Estimates, from a fitted model

For each compound: ML-estimated linear coefficient of thermal expansion [10⁻⁶/K]; ML-estimated Debye characteristic temperature [kelvin]; ML-estimated melting point T_m [K]
Sr3N2 (strontium nitride), 16 292 1527
SeSb2Te4, 18 157 707
MgTiS3, 14 389 1374
Cd5S8, 11 236 1053
V2Fe2O7, 7.7 494 1630
Y0.778Pr0.219Yb0.003V0.96Ti0.04O4, 4.3 445 1967
Cr1.7Rh0.3O3, 7.0 633 2168
BaBrF5, 30 197 615